Approximate values: calculated results with some random noise added.

With the approximate HSE06 + spin-orbit coupling functional, the valence band offset Ev(Cd0.9375Mg0.0625Se0.4375Te0.5625) − Ev(Cd0.25Mg0.75S0.1875Te0.8125) for the Cd0.9375Mg0.0625Se0.4375Te0.5625/Cd0.25Mg0.75S0.1875Te0.8125 interface grown on Zn0.625Cd0.375Te(001) works out to 0.49 eV.
Here the migration barrier ΔEm in all three dimensions (upper limit) for diffusion of interstitial magnesium in 4H-SiC (P6_3mc, 2+ charge state) is given by approximate DFT-r2SCAN as about 2.57 eV.
As for Cu as an interstitial at the interface of In0.5Al0.5As on In0.5Ga0.5As(001) (0.72×10¹⁴ per cm²), the energy of segregation to the interface from within In0.5Ga0.5As with approximate DFT-r2SCAN comes out at 0.02 eV.
The value we adopt for the approximate DFT-r2SCAN energy of segregation to the interface from within Al0.25Ga0.75N of F as an interstitial at the interface of Al0.25Ga0.75N on GaN(0001) (2.85×10¹⁴ per cm²) is about -0.04 eV.
This section concerns a carbon–zinc defect pair (C(Al)–Zn(Al)) in corundum (Al2O3), whose donor ionization energy (+/0) in approximate DFT-HSE06 is about 6.79 eV.
[approximate DFT-HSE06] The energy change on moving the impurity from bulk germanium to the interface for Cl as an interstitial at the interface of Ge on Si0.25Ge0.75(001) (1.59×10¹⁴ per cm²) (remark: another sort of site lies lower; the alloy is an ordered stand-in) is -0.16 eV.
The value we adopt for the approximate DFT-r2SCAN acceptor ionization energy (0/−) of an aluminum–lanthanum defect pair (Al(Si)–La(Hf)) in tetragonal HfSiO4 (I4_1/amd) (remark: Al_Si–La_Hf can rearrange into a lower defect) is about 0.09 eV.
Estimated energy of segregation to the interface from within Si0.5Ge0.5 for Sn in place of Ge or Si at the interface of Si0.5Ge0.5 on Si(110) (1.19×10¹⁴ per cm²) (remark: the alloy is an ordered stand-in) (approximate DFT-HSE06): about 0.05 eV.
In the approximate DFT-HSE06 description of a tin–hydrogen defect pair (Sn(Hf)–H(i)) in baddeleyite-type HfO2, the binding energy of the complex for neutral defects (> 0 is attractive) is 0.87 eV.
[approximate DFT-HSE06] The binding energy of the complex for P(Ge) (q = -1) + Si(Ge) (q = 0) -> (P(Ge)–Si(Ge)) (q = -1) (> 0 is attractive) for a phosphorus–silicon defect pair (P(Ge)–Si(Ge)) in α-quartz GeO2 (P3_121) (remark: P_Ge–Si_Ge(-1) has rearranged away from the named sites; the host may rearrange around P_Ge–Si_Ge(-1); the host may rearrange around P_Ge(-1)) is 0.17 eV.
Note on monoclinic BaBiO3(10-1) on top of cubic ZnGa2O4(110): interfacial work of separation with approximate r²SCAN+rVV10 is 1.46 J/m^2.
With exchange and correlation described by approximate r²SCAN with HSE06 band edges, the p-type SBH for the TiAl3/AlN(0001) metal-semiconductor junction (remark: this method failed its lab check) is 2.7 eV.
The binding energy of the complex for neutral defects (> 0 is attractive) obtained with approximate DFT-HSE06 for an aluminum–hydrogen defect pair (Al(Zn)–H(i)) in monoclinic ZnGaInO4 (P2/m, ordered alloy) is -0.53 eV.
The short answer is that the approximate DFT-HSE06 metastable (2+/+) level relative to the valence band maximum for F on C's site next to vanadium (V, which isn't a vacancy) on Si's site in 4H-SiC (P63mc) is 1.8 eV.
Estimated metastable donor ionization energy (+/0) for a magnesium–vacancy defect pair (Mg(Ga)–V(O)) in beta-Ga2O3 (C2/m) (approximate DFT-HSE06): about 0.6 eV.
The short answer is that the approximate dielectric-dependent hybrid + spin-orbit coupling valence band offset Ev(β-AlGaO3) − Ev(β-Al0.25In0.25Ga1.5O3) for the β-AlGaO3/β-Al0.25In0.25Ga1.5O3 interface grown on β-Ga2O3(−201) (remark: this method failed a lab check: barrier for holes) is -0.3 eV.
If you need the segregation energy relative to the bulk for a-Ti0.50Si0.50/Si contact sample #6 with Si-site As in the film (site #1, neighbors 2 × Ti, 4 × Si), approximate r²SCAN (Ansatz, on VASP's structure) gives about -0.53 eV.
Question: For the trigonal AgScSe2(10-10)/tetragonal Bi2O2Te(101) heterojunction, what is the conduction band offset Ec(AgScSe2) − Ec(Bi2O2Te) in approximate r²SCAN+rVV10 with HSE06 band edges? Answer: about 1.42 eV.
